{"compound": "CrGaS₃", "space_group": "Pnma", "method": "ML-r2SCAN", "remark": "without LO-TO splitting", "highest phonon wavenumber at q = 0 (without LO–TO splitting) [cm⁻¹]": 404}
{"compound": "BeCd₃Se₄", "space_group": "P-43m", "method": "ML-r2SCAN+rVV10", "remark": "without LO-TO splitting", "highest phonon wavenumber at q = 0 (without LO–TO splitting) [cm⁻¹]": 426}
{"compound": "Th₇La₄Si₃Po₅", "space_group": "I4/mmm", "method": "ML-r2SCAN", "remark": "without LO-TO splitting", "highest phonon wavenumber at q = 0 (without LO–TO splitting) [cm⁻¹]": 259}
{"compound": "Mg₂Si₃Ag₂O₉", "space_group": "C2", "method": "ML-r2SCAN", "remark": "without LO-TO splitting", "highest phonon wavenumber at q = 0 (without LO–TO splitting) [cm⁻¹]": 1039}
{"compound": "HfErN₂", "space_group": "I4₁/amd", "method": "ML-PBEsol+U", "remark": "without LO-TO splitting", "highest phonon wavenumber at q = 0 (without LO–TO splitting) [cm⁻¹]": 526}
{"compound": "Th₃AsSb₃", "space_group": "R-3", "method": "ML-r2SCAN", "remark": "without LO-TO splitting", "highest phonon wavenumber at q = 0 (without LO–TO splitting) [cm⁻¹]": 171}
{"compound": "Ga₂S₃", "space_group": "P6₁", "method": "ML-r2SCAN", "remark": "without LO-TO splitting", "highest phonon wavenumber at q = 0 (without LO–TO splitting) [cm⁻¹]": 414}
{"compound": "OsNbHfO₅N", "space_group": "Cc", "method": "ML-r2SCANh", "remark": "without LO-TO splitting", "highest phonon wavenumber at q = 0 (without LO–TO splitting) [cm⁻¹]": 903}
{"compound": "BaYB₂O₆", "space_group": "C2/c", "method": "ML-r2SCAN", "remark": "without LO-TO splitting", "highest phonon wavenumber at q = 0 (without LO–TO splitting) [cm⁻¹]": 1267}
{"compound": "ScTl2Co3Se9", "space_group": "Cmcm", "method": "ML-r2SCAN", "remark": "without LO-TO splitting", "highest phonon wavenumber at q = 0 (without LO–TO splitting) [cm⁻¹]": 300}
{"compound": "CoO₂H₂", "space_group": "C2/m", "method": "ML-r2SCAN+U", "remark": "without LO-TO splitting", "highest phonon wavenumber at q = 0 (without LO–TO splitting) [cm⁻¹]": 3775}
{"compound": "ordered MgTe₀.₂₅S₀.₇₅", "space_group": "R3m", "method": "ML-r2SCAN+rVV10", "remark": "without LO-TO splitting", "highest phonon wavenumber at q = 0 (without LO–TO splitting) [cm⁻¹]": 381}